Learned estimates of DFT results

hexagonal Ta3AlN2 (space group P63/mmc) was studied in ML-r2SCAN, quasi-harmonic to first order, where its mean linear thermal expansion at 300 K by r2SCAN equals 6.0 10⁻⁶/K.